Hf3Rh5 on c-BN(001) was studied in ML-r²SCAN with HSE06 band edges (remark: this method failed a lab check), where its electron barrier equals 3.38 eV.
V3Pt/silicon (111), with interfacial Pd was studied in ML-r²SCAN with HSE06 band edges (remark: this method failed a lab check), where its electron barrier equals 0.55 eV.